formula  space group  functional  valence-band hole effective mass [m₀]
ScPtF6  P-1  ML-r2SCAN meta-GGA  21
ReRa2KO6  P2_1/c  ML-r2SCAN meta-GGA  7
PaCs3Te8  I-42m  ML-r2SCAN+rVV10  1.0
GaRbH2  Pnma  ML-r2SCAN meta-GGA  0.7
Pu2Ag3MgO9  Cm  ML-r2SCAN meta-GGA  5
UNa3I2Cl6  C2/m  ML-r2SCAN+U  4
CrLi3H2O2  Cmmm  ML-r2SCAN meta-GGA  6
chromium metaphosphate (CrP3O9)  Cc  ML-r2SCAN+U  11